Rough figures, taken from calculations and perturbed at random.

Question: For aluminum on the zirconium site neighboring titanium on the hafnium site in HfZrO4 (Pc, monoclinic, compositionally ordered alloy), what is the transition level above valence band (-1/-2) in approximate DFT-r2SCAN? Answer: 3.8 eV.
Within approximate PBE0, the transition level above valence band (+1/0) for silicon on the hafnium site neighboring yttrium on the hafnium site in monoclinic HfO2 (P21/c, monoclinic) (remark: the host may rearrange around Si_Hf–Y_Hf(+1)) comes to about 0.41 eV.
In approximate DFT-HSE06, the partition energy (inside AlAs less inside GaAs) associated with manganese sitting on aluminum or gallium sites where the AlAs layer meets the underlying GaAs(001) (1.56×10¹⁴ atoms/cm²) is about 0.1 eV.
Going by approximate DFT-r2SCAN, the transition level above valence band (-2/-3) for silicon on the hafnium site neighboring yttrium on the hafnium site in monoclinic HfO2 (P21/c, monoclinic) (remark: some electrons of Si_Hf–Y_Hf(-2) may be the host's own; some electrons of Si_Hf–Y_Hf(-3) may be the host's own) should be about 5.03 eV.
In the case of germanium sitting on aluminum or indium sites where the In0.5Al0.5As layer meets the underlying InP(001) (1.43×10¹⁴ atoms/cm²), the segregation energy (from the interior of InP) from approximate DFT-r2SCAN is about -0.08 eV.
The value we adopt for the approximate DFT-HSE06 binding energy (positive if they attract) (between neutral defects) of aluminum on the gallium site neighboring lithium in an interstitial position in GaN is about -0.32 eV.
The approximate PBE0 value of the transition level above valence band (0/-1) for a nitrogen-site vacancy neighboring hydrogen in an interstitial position in AlN is about 5.05 eV.
Next is the C-doped Cu Σ19(331) grain boundary (interstitial site 1), where approximate r2SCAN (VASP, on a learned potential's structure, cutoff ev: 450, mesh ang: 32) puts the segregation energy per defect at about -0.79 eV.
Approximate HSE06+SOC | In0.1875Al0.8125As0.625P0.375/InxGa1−xP (x = 0.625) on a (001) GaAs substrate | hole barrier from the first layer into the second | -0.4 eV
